At the ML-r²SCAN + spin-orbit coupling level, CaBa2Si6O12N2 [P-3, #147] shows a spin-splitting parameter α of the conduction band of 0.0000 eV Å. At the ML-r²SCAN + spin-orbit coupling level, PaON [P21/m, #11] shows a spin-splitting parameter α of the conduction band of 0.0000 eV Å.